Approximate values from a learned model for real and hypothetical materials

Formula	Space group	Case	Theory	Remark	Result
NaSrAsO$_4$	P6$_1$, no. 169	As antisite on the Sr site (As$_{\mathrm{Sr}}$), in the growth that favours it most	ML-r2SCAN with HSE06 band edges	further charges may be stable	formation energy with Fermi level at valence band top (charge +1) -0.87 eV
In$_4$SnS$_7$	P-3m1, no. 164	-	ML-r2SCAN shifted to the HSE06 gap + spin-orbit coupling	-	refractive index at 589 nm 3.17
rhombohedral MoS$_2$ (0001) covered by cubic KCl (100)	-	-	ML-r2SCAN+rVV10	-	interface dipole -0.18 eV
LaPuSb$_3$SBr$_{13}$	C2/c, no. 15	-	ML-r2SCAN+rVV10 shifted to the HSE06 gap	-	birefringence at 589 nm 0.116
α-Ge$_3$N$_4$ (10-10) covered by perovskite YScO$_3$ (100)	-	-	ML-r2SCAN+rVV10	-	shortest distance across 1.78 Å
CdGa$_2$Te$_2$Se$_2$	P1, no. 1	-	ML-r2SCAN+rVV10	-	cohesive energy 3.11 eV/atom
CoSc$_2$VN$_4$	Pmn2$_1$, no. 31	-	ML-r²SCAN	-	cohesive energy with spin-orbit coupling 5.84 eV/atom
HfTaBC	Cmcm, no. 63	-	ML-r²SCAN	-	elastic constant (C13) 152 GPa
CuSb$_2$F$_8$	C2/m, no. 12	-	ML-r2SCAN+rVV10	-	distance to the next valence band of its spin 0.178 eV
KSmAs$_2$S$_7$	P2$_1$2$_1$2$_1$, no. 19	-	ML-r²SCAN	-	distance to the next conduction band 0.00 eV
MgRu$_4$Sn$_6$	I-42m, no. 121	-	ML-r²SCAN	-	permittivity at 633 nm (ε1) 12.6
NbCuZnFeO$_6$	Pc, no. 7	-	ML-r2SCAN+U	-	predicted least direct gap slope with log volume 1.61 eV
BiMn(BO$_3$)$_2$	P-1, no. 2	-	ML-r2SCAN+U	-	vibrational free energy (298 K) 69 meV/atom
Pt$_2$Al$_3$Si	P4/nmm, no. 129	-	ML-r²SCAN	-	elastic constant (C44) 47.3 GPa
LaCu$_3$Ga$_2$	Cmmm, no. 65	-	ML-r²SCAN	-	volume 16.6 Å³/atom
LaIn(PO$_4$)$_2$	I-4m2, no. 119	-	ML-r2SCAN shifted to the HSE06 gap	-	birefringence at 589 nm 0.061